All values below are estimates from a machine-learned model of what the named method would give, not calculations or measurements. Some random noise has been added.

Result for the Co-on-Te substitution with an added B atom on top of the layer as its nearest neighbour in monolayer MoTe2, estimated HSE06 level, defect-pair binding energy (all species neutral, positive for attraction): about 1.45 eV.
Result for the centre in rhombohedral LaAlO3 resulting from the capture of a single Pd interstitial by the V_La defect, estimated HSE06 level, pair binding energy (energy of the isolated neutral defects minus that of the neutral pair): 7.0 eV.
[estimated HSE06] The binding energy (drop in energy from two distant neutral defects to one neutral pair) for interstitial Hf immediately neighbouring one Pd atom in place of a host B atom in BN (F-43m) is about 3.8 eV.
With the estimated HSE06 functional, the defect-defect binding energy for the Ge_In substitutional defect and one Au atom in an interstitial position side by side in In2O3 (remark: all defects neutral) works out to 0.4 eV.
For reference, the estimated HSE06 binding energy (neutral pair relative to its separate neutral parts, positive if bound) for Te at a site normally held by O adjacent to one Bi atom in place of a host O atom in hexagonal La2O3 is about -0.07 eV.
The estimated HSE06 functional places the pair stabilization energy (energy saved by combining two neutral defects into a neutral complex) for the nearest-neighbour configuration of Ru at a site normally held by Zn and Cr on the Zn sublattice in zinc-blende ZnS at 1.44 eV.
The association energy (energy released on pairing, with all species neutral) for a defect pair in AlAs with one Ag atom in an interstitial position next to interstitial H, according to estimated HSE06, is 1.4 eV.
When one Si atom in place of a host As atom and substitutional H on the As site on neighbouring sites in InGaAs2 (remark: all defects neutral) is treated with estimated HSE06, the defect-pair binding energy is 0.8 eV.
If estimated HSE06 is used for zinc-blende ZnS containing an interstitial Cu atom and Cd substituting for Zn as nearest neighbours, the resulting binding energy (separated minus paired, all defects neutral) is 0.9 eV.
Using estimated HSE06, we find that the pair binding energy for a single As atom replacing Si in the first coordination shell of a vacant C site in SiC (P63mc) (remark: all defects neutral) is about 2.0 eV.
